Estimates, from a fitted model

For each compound: ML-estimated band gap [electron volts]; ML-estimated volume per atom [Å³]; ML-estimated point of fusion [kelvins]; ML-estimated Debye temperature [K]; ML-estimated total thermal conductivity [W/(m K)]
Fe(NCO)2: 3.38, 13.0, 812, 354, 4.0
YAg5S4 (yttrium silver sulfide): 1.39, 20, 1309, 201, 0.44
CeBiS3O9: 3.04, 14.4, 923, 291, 1.4
Ba2Sr2Sb2O (I4/mmm, no. 139): 1.03, 32, 1633, 207, 0.9
B4Ga3FeO12: 3.25, 9.2, 1404, 655, 6.6
Sn0.79Ga0.21O2 (tin gallium oxide): 3.81, 11.4, 1870, 539, 24
Li2O3Tb: 4.85, 11.1, 1672, 447, 3.5
K3Co(BO2)5: 3.49, 12.8, 1145, 440, 2.8
Zr0.76Ti0.24PbO3 (zirconium titanium lead oxide): 3.69, 14.0, 1525, 331, 1.3
Pb0.95Ba0.05F2: 5.67, 17.6, 1060, 213, 1.0
TaY3ZrO9: 4.51, 12.8, 2448, 502, 1.4
CsPb1.94C0.06Br5: 3.60, 34, 725, 109, 0.29
Cmcm BaZnSeO: 3.38, 21, 1479, 253, 2.0
P2Ge: 1.47, 18.5, 990, 346, 13
EuPd3O0.3S3.7: 0.76, 18.3, 1384, 258, 1.9
Ta2.3Nb0.7OH7: 1.92, 8.2, 1041, 365, 13